Q: What does ML-RPBE give for a (20-1)-oriented monoclinic YPt8P2 surface (space group C2/m, monoclinic)?
A: The adsorption energy of OH by RPBE is -0.27 eV.